Surrogate-model predictions

{"formula": "4H-SiC", "sg": "P63mc", "case": "complex of aluminum at a carbon site and chlorine at a carbon site", "xc": "ML-HSE06", "remark": "shallow levels aren't counted", "ε(+2/+1) − E_V [eV]": 2.22}
{"formula": "polar orthorhombic HfO2", "case": "O at an interstitial site and one Mg atom in place of a host Hf atom side by side", "xc": "ML-HSE06", "binding energy (positive if they attract) (Mg_Hf(-2) + O_i(0) → Mg_Hf–O_i(-2)) [eV]": 0.54}